Estimated by a model fitted to DFT

According to estimated HSE06, migration of the Hf interstitial in carborundum (SiC) (P63mc, #186) (4H, singly positive) has a migration barrier of 2.2 eV. According to estimated r2SCAN, the Nb–vacancy pair moving on the Zn sublattice in zinc(II) selenide (ZnSe) (doubly negative) has a migration barrier of 1.62 eV. At the ML-r2SCAN level, the Cd–vacancy pair moving on the Co sublattice in cobalt metal (Co) (P63/mmc, #194) (hcp) shows a migration barrier of 0.96 eV. According to ML-HSE06, migration of the Co interstitial in boron nitride (BN) (P63/mmc, #194) (hexagonal, singly positive) has a migration barrier of 0.19 eV. According to surrogate r2SCAN, migration of the Ni interstitial in gallium(III) arsenide (GaAs) (doubly positive) has a migration barrier of 0.69 eV. According to estimated r2SCAN, Ti migration by the vacancy mechanism in ZnO (P63mc) (wurtzite, on Zn's site, paired with a vacancy of Zn, charge 0) has a migration barrier of 1.46 eV. According to ML-estimated r2SCAN, migration of the Bi interstitial in aluminium oxide (Al2O3) (R-3c, #167) (corundum, singly positive) has a migration barrier of 1.78 eV. According to ML-r2SCAN, migration of the vanadium interstitial in germanium (Ge) (triply positive) has a migration barrier of 0.98 eV. According to estimated HSE06, migration of the Cr interstitial in lanthanum aluminum oxide (LaAlO3) (R-3c, #167) (rhombohedral, triply positive) has a migration barrier of 2.2 eV. According to ML-estimated r2SCAN, the Nb–vacancy pair moving on the Ag sublattice in elemental silver (Ag) has a migration barrier of 0.73 eV. According to estimated HSE06, migration of the P interstitial in molybdenum(IV) sulfide (MoS2) (P63/mmc, #194) (bulk 2H, triply positive) has a migration barrier of 1.15 eV. At the ML-predicted r2SCAN level, the Se–vacancy pair moving on the O sublattice in yttrium(III) oxide (Y2O3) (Ia-3, #206) (bixbyite, doubly positive) shows a migration barrier of 1.92 eV. At the estimated r2SCAN level, migration of the As interstitial in stannous oxide (SnO) (P4/nmm, #129) (tetragonal, singly negative) shows a migration barrier of 0.91 eV. According to ML-r2SCAN, the S–vacancy pair moving on the Cu sublattice in copper (Cu) has a migration barrier of 0.77 eV. According to ML-estimated r2SCAN, migration of the As interstitial in yttrium aluminum garnet (Y3Al5O12) (Ia-3d, #230) (garnet, triply positive) has a migration barrier of 1.3 eV. According to estimated r2SCAN, migration of the Pt interstitial in scandium(III) oxide (Sc2O3) (Ia-3, #206) (bixbyite, net charge 0) has a migration barrier of 1.47 eV.